All values below are estimates from a machine-learned model of what the named method would give, not calculations or measurements. Some random noise has been added.

ML-r2SCAN+rVV10 puts the work of separation (relaxed separated slabs minus the joined interface, per unit area, with the impurity on its preferred side) for a film of Ru(0001) on lithium niobate-type LiTaO3(10-10) with a sheet density of 1.1e15 O atoms per cm² at the interface (remark: this method failed a lab check: a work of adhesion's change between two substrates) at about 0.25 J/m².
In the ML-HSE06 description of SiGe (F-43m) with an interstitial Ni atom sitting right next to the Ag-on-Si substitution, the defect-pair binding energy (all species neutral, positive for attraction) is 1.3 eV.
In this work, the relaxed separation work (lower of the values for leaving the impurity on the film or on the substrate) for Cu3Au(111) on MgO(001) (rock salt structure) with an amount of S equivalent to 0.38 ML trapped beneath the film (remark: not checked against measurements) at the ML-r2SCAN level is about 0.39 J/m2.
Property: segregation energy per atom (most stable interface position minus a position inside the semiconductor); system: the Ru interstitial at the boundary between Si(110) and a film of Rh2Si (remark: an idealized interface); ML-r2SCAN value: -1.96 eV.
ML-HSE06 predicts the binding energy (drop in energy from two distant neutral defects to one neutral pair) for a complex of O occupying one N site and an extra H atom between lattice sites at nearest-neighbour separation in Si3N4 to be about 0.8 eV.
Applied to a pair of adjacent defects in BN (P63/mmc) comprising a vacancy left by a missing B atom and a single Ag interstitial, ML-HSE06 gives the defect-pair binding energy (all species neutral, positive for attraction) as 6.3 eV.
In ML-r2SCAN, the solute segregation energy (energy with the dopant at its preferred interface site less that with it in the semiconductor) associated with Te substituting for Si sitting between the V4As3 film and the Si(111) surface (remark: an idealized interface) is about -2.2 eV.
If ML-HSE06 is used for H occupying one Ge site and Cd substituting for Ge side by side in germanium, the resulting pair binding energy (neutral charge states, negative if unbound) is 1.4 eV.
For a complex of one Pt atom in an interstitial position and Sn at a site normally held by Y at nearest-neighbour separation in bixbyite Y2O3 (remark: all defects neutral), the ML-HSE06 defect-defect binding energy is 1.7 eV.
Method: ML-HSE06; property: complex binding energy (sum of the two neutral formation energies minus that of the neutral pair); structure: the nearest-neighbour configuration of a vacancy on the Ti sublattice and Br at a site normally held by O in rutile TiO2; value: 5.4 eV.
In the case of a defect pair in In2O3 (Ia-3) with Bi substituting for O next to the Ti_i defect (remark: all defects neutral), the binding energy from ML-HSE06 is 1.2 eV.
The value we adopt for the ML-r2SCAN dopant segregation energy of Mg occupying one Ge site where IrSn meets Ge(001) (remark: an idealized interface) is about -1.7 eV.
ML-r2SCAN predicts the segregation energy (negative when the best interface site is more stable than a site inside the semiconductor) for one O atom in an interstitial position at the interface of Er5Si3 (Mn5Si3 type) on Si(001) (remark: an idealized interface) to be about -2.2 eV.
For a system consisting of one La atom in place of a host Si atom immediately neighbouring Cl occupying one C site in SiC (F-43m), the ML-HSE06 defect binding energy (pair and separate parts all uncharged, positive means bound) is 2.7 eV.
Our ML-HSE06 estimate of the binding energy (cost of moving the two defects far apart, all species neutral) for substitutional F on the O site and substitutional Mo on the Ti site side by side in anatase TiO2 is 2.54 eV.
ML-r2SCAN | Ni3Ge on Si(001) with an interstitial Au atom at the interface (remark: an idealized interface) | segregation energy (minimum dopant energy over interface sites minus its energy within the semiconductor) | about -1.7 eV
